Approximate values: calculated results with some random noise added.

Going by approximate r²SCAN+rVV10 with HSE06 band edges, the Ec(ZrSeS) - Ec(HfSe2) for the 2D heterostructure ZrSeS/HfSe2 should be 0.13 eV.
The approximate r2SCAN complex binding energy (energy released on pairing) for F_O⁺¹ + V_O⁰ → (F_O–V_O)⁺¹ for the fluorine–vacancy complex (F_O–V_O) in wurtzite beryllium oxide is about 0.3 eV.
Approximate r²SCAN+rVV10 with HSE06 band edges | a BaTe3(001) (P-42_1m)/Cu2WS4(001) (I-42m) junction | Ev(BaTe3) - Ev(Cu2WS4) | 0.1 eV
Q: What is the approximate r2SCAN interface segregation energy with respect to a bulk-like site in AlN for Sn_Al or Sn_Ga at the AlN/GaN(0001) interface (areal density 2.85 × 10¹⁴ cm⁻²)? A: -0.31 eV.
For the nitrogen–sulfur complex (N_C–S_C) in diamond (carbon) (remark: N_C–S_C(-1) has rearranged away from the named sites), the (+1/-1) defect level above the top of the valence band at the approximate HSE06 level of theory is 4.24 eV.
The approximate HSE06 result for the segregation energy from bulk Ge of the Ge/Si0.25Ge0.75(001) heterojunction with an interfacial Ge or Si atom replaced by Al (areal density 1.59 × 10¹⁴ cm⁻²) (remark: the alloy is an ordered stand-in) is about 0.0 eV.
Method: approximate HSE06; property: interface segregation energy with respect to a bulk-like site in Si0.5Ge0.5; structure: interstitial fluorine at the interface of Si0.5Ge0.5 grown on (001)-oriented silicon (areal density 1.69 × 10¹⁴ cm⁻²) (remark: the alloy is an ordered stand-in); value: about -0.07 eV.
